Surrogate-model predictions for materials that may not exist (not first-principles results):

When a (110)-oriented surface of Rh4TbTi in #216 is calculated with ML-r²SCAN, the γ_surf is 1.91 J/m2.
When Li6Mo10O33 in P-1 is calculated with ML-r²SCAN, the me* is 12.1 m_e.